Neural-network predictions for possibly hypothetical materials (not simulated directly).

ML-r2SCAN run on (Li,Zr)O_x-inserted amorphous SiO2/HfO2 (inserted cations: 50% Li, 50% Zr) (remark: a learned potential made the glass; this method failed a lab check; the HfO2 is largely crystalline) finished: Vth change = -0.561 V
ML-r2SCAN run on (Sc,Y)O_x-inserted amorphous SiO2/HfO2 (inserted cations: 50% Sc, 50% Y) (remark: a learned potential made the glass; this method failed a lab check; the HfO2 is largely crystalline) finished: Vth change = -0.261 V
ML-r2SCAN run on amorphous SiO2/HfO2 with an oxide layer of 75% Gd and 25% Ag (remark: a learned potential made the glass; this method failed a lab check; the HfO2 is largely crystalline) finished: Vth change = -0.717 V
ML-r2SCAN run on (Ti,Nd)O_x-inserted amorphous SiO2/HfO2 (inserted cations: 75% Ti, 25% Nd) (remark: a learned potential made the glass; this method failed a lab check; the HfO2 is largely crystalline) finished: Vth change = -0.186 V
ML-r2SCAN run on (In,Pa)O_x-inserted amorphous SiO2/HfO2 (inserted cations: 50% In, 50% Pa) (remark: a learned potential made the glass; this method failed a lab check; the HfO2 is largely crystalline) finished: Vth change = -0.138 V
ML-r2SCAN run on (Mo,Cs)O_x-inserted amorphous SiO2/HfO2 (inserted cations: 75% Mo, 25% Cs) (remark: a learned potential made the glass; this method failed a lab check; the HfO2 is largely crystalline) finished: Vth change = -0.918 V
ML-r2SCAN run on amorphous SiO2/HfO2 with an oxide layer of Zr, at 3.6×10¹⁴ cations/cm² (remark: a learned potential made the glass; this method failed a lab check; the HfO2 is largely crystalline) finished: Vth change = -0.091 V
ML-r2SCAN run on amorphous SiO2/HfO2 stack with a layer of yttrium oxide at a cation areal density of 3.6×10¹⁴ cm⁻² (remark: a learned potential made the glass; this method failed a lab check; the HfO2 is largely crystalline) finished: Vth change = -0.389 V
ML-r2SCAN run on amorphous SiO2/HfO2 stack with a layer of molybdenum oxide at a cation areal density of 3.6×10¹⁴ cm⁻² (remark: a learned potential made the glass; this method failed a lab check; the HfO2 is largely crystalline) finished: Vth change = -0.245 V
ML-r2SCAN run on (Eu,Sn)O_x-inserted amorphous SiO2/HfO2 (inserted cations: 50% Eu, 50% Sn) (remark: a learned potential made the glass; this method failed a lab check; the HfO2 is largely crystalline) finished: Vth change = -0.243 V
ML-r2SCAN run on (Gd,Rb)O_x-inserted amorphous SiO2/HfO2 (inserted cations: 50% Gd, 50% Rb) (remark: a learned potential made the glass; this method failed a lab check; the HfO2 is largely crystalline) finished: Vth change = -1.228 V
ML-r2SCAN run on (Be,Ge)O_x-inserted amorphous SiO2/HfO2 (inserted cations: 75% Be, 25% Ge) (remark: a learned potential made the glass; this method failed a lab check; the HfO2 is largely crystalline) finished: Vth change = 0.133 V
ML-r2SCAN run on (Ca,P)O_x-inserted amorphous SiO2/HfO2 (inserted cations: 50% Ca, 50% P) (remark: a learned potential made the glass; this method failed a lab check; the HfO2 is largely crystalline) finished: Vth change = -0.561 V
ML-r2SCAN run on (Lu,Te)O_x-inserted amorphous SiO2/HfO2 (inserted cations: 75% Lu, 25% Te) (remark: a learned potential made the glass; this method failed a lab check; the HfO2 is largely crystalline) finished: Vth change = -0.321 V
ML-r2SCAN run on (Li,Pr)O_x-inserted amorphous SiO2/HfO2 (inserted cations: 75% Li, 25% Pr) (remark: a learned potential made the glass; this method failed a lab check; the HfO2 is largely crystalline) finished: Vth change = -0.809 V
ML-r2SCAN run on (C,Ti)O_x-inserted amorphous SiO2/HfO2 (inserted cations: 50% C, 50% Ti) (remark: a learned potential made the glass; this method failed a lab check; the HfO2 is largely crystalline) finished: Vth change = -0.274 V
ML-r2SCAN run on amorphous SiO2/HfO2 with an oxide layer of 50% Ga and 50% Lu (remark: a learned potential made the glass; this method failed a lab check; the HfO2 is largely crystalline) finished: Vth change = -0.078 V
ML-r2SCAN run on (Sc,Ce)O_x-inserted amorphous SiO2/HfO2 (inserted cations: 75% Sc, 25% Ce) (remark: a learned potential made the glass; this method failed a lab check; the HfO2 is largely crystalline) finished: Vth change = -0.304 V
ML-r2SCAN run on (Nb,Be)O_x-inserted amorphous SiO2/HfO2 (inserted cations: 50% Nb, 50% Be) (remark: a learned potential made the glass; this method failed a lab check; the HfO2 is largely crystalline) finished: Vth change = -0.029 V
ML-r2SCAN run on (Bi,Eu)O_x-inserted amorphous SiO2/HfO2 (inserted cations: 75% Bi, 25% Eu) (remark: a learned potential made the glass; this method failed a lab check; the HfO2 is largely crystalline) finished: Vth change = -0.700 V
ML-r2SCAN run on amorphous SiO2/HfO2 with a dipole layer of Cs oxide (remark: a learned potential made the glass; this method failed a lab check; the HfO2 is largely crystalline) finished: Vth change = -2.185 V
ML-r2SCAN run on amorphous SiO2/HfO2 with a mixed-oxide dipole layer (50% Ta, 50% Zr, 10.9×10¹⁴ cations/cm²) (remark: a learned potential made the glass; this method failed a lab check; the HfO2 is largely crystalline) finished: Vth change = -0.115 V
ML-r2SCAN run on (Tb,W)O_x-inserted amorphous SiO2/HfO2 (inserted cations: 50% Tb, 50% W) (remark: a learned potential made the glass; this method failed a lab check; the HfO2 is largely crystalline) finished: Vth change = -0.229 V
ML-r2SCAN run on (Be,Mg)O_x-inserted amorphous SiO2/HfO2 (inserted cations: 75% Be, 25% Mg) (remark: a learned potential made the glass; this method failed a lab check; the HfO2 is largely crystalline) finished: Vth change = -0.029 V
ML-r2SCAN run on (Ce,Ti)O_x-inserted amorphous SiO2/HfO2 (inserted cations: 50% Ce, 50% Ti) (remark: a learned potential made the glass; this method failed a lab check; the HfO2 is largely crystalline) finished: Vth change = -0.388 V
ML-r2SCAN run on (Ba,Pa)O_x-inserted amorphous SiO2/HfO2 (inserted cations: 50% Ba, 50% Pa) (remark: a learned potential made the glass; this method failed a lab check; the HfO2 is largely crystalline) finished: Vth change = -0.688 V
ML-r2SCAN run on (Sn,Ce)O_x-inserted amorphous SiO2/HfO2 (inserted cations: 75% Sn, 25% Ce) (remark: a learned potential made the glass; this method failed a lab check; the HfO2 is largely crystalline) finished: Vth change = -0.168 V
ML-r2SCAN run on (V,Ra)O_x-inserted amorphous SiO2/HfO2 (inserted cations: 75% V, 25% Ra) (remark: a learned potential made the glass; this method failed a lab check; the HfO2 is largely crystalline) finished: Vth change = -0.601 V
ML-r2SCAN run on (Ba,Bi)O_x-inserted amorphous SiO2/HfO2 (inserted cations: 50% Ba, 50% Bi) (remark: a learned potential made the glass; this method failed a lab check; the HfO2 is largely crystalline) finished: Vth change = -1.160 V
ML-r2SCAN run on (Sr,Zr)O_x-inserted amorphous SiO2/HfO2 (inserted cations: 50% Sr, 50% Zr) (remark: a learned potential made the glass; this method failed a lab check; the HfO2 is largely crystalline) finished: Vth change = -0.695 V
ML-r2SCAN run on (Lu,Ca)O_x-inserted amorphous SiO2/HfO2 (inserted cations: 75% Lu, 25% Ca) (remark: a learned potential made the glass; this method failed a lab check; the HfO2 is largely crystalline) finished: Vth change = -0.420 V
ML-r2SCAN run on (Dy,Ge)O_x-inserted amorphous SiO2/HfO2 (inserted cations: 50% Dy, 50% Ge) (remark: a learned potential made the glass; this method failed a lab check; the HfO2 is largely crystalline) finished: Vth change = -0.199 V